These calculated values have been blurred a little, so none is exact.

The unrelaxed work of separation W_sep for single-layer PtSe2 on a VTe2 electrode, according to approximate r²SCAN+rVV10, is 0.08 J/m2.
Note on crystalline Ta3NbN4 on amorphous HfO2 with 2 O/nm² between them (remark: a learned potential made the glass): unrelaxed work of separation with approximate r2SCAN is about 4.2 J/m2.
In this work, the unrelaxed work of separation for a-ZrO2 with a crystalline WAlC2 metal gate, interfacial oxygen 2 nm⁻² (remark: a learned potential made the glass) at the approximate r2SCAN level is 3.53 J/m2.
The approximate r2SCAN unrelaxed work of separation for a-Al2O3 with a crystalline ZrAlN2 metal gate (remark: a learned potential made the glass) is about 2.2 J/m2.
If approximate r2SCAN is used for crystalline TiWN2 on amorphous HfO2 with 2 O/nm² between them (remark: a learned potential made the glass), the resulting unrelaxed work of separation is 3.9 J/m2.
For a system consisting of single-layer phosphorene on a Ti(11-20) electrode (remark: the sheet didn't stay whole), the approximate r²SCAN+rVV10 unrelaxed work of separation W_sep is about 8.3 J/m2.
According to approximate r2SCAN, the unrelaxed work of separation for largely disordered Pb on amorphous ZrO2 (remark: a learned potential made the glass) equals about 0.21 J/m2.
The approximate r2SCAN number for the unrelaxed work of separation of crystalline W3Os on amorphous ZrO2 (remark: a learned potential made the glass) is about 2.97 J/m2.
For the unrelaxed work of separation W_sep of single-layer InSe on a Td-WTe2 electrode, approximate r²SCAN+rVV10 yields 0.46 J/m2.
According to approximate r²SCAN+rVV10, the unrelaxed work of separation W_sep for single-layer TiS3 on a TaS2 electrode equals 0.00 J/m2.
[approximate r²SCAN+rVV10] The unrelaxed work of separation W_sep for single-layer ZrS2 on a Ti3C2Cl2 electrode is about 0.1 J/m2.
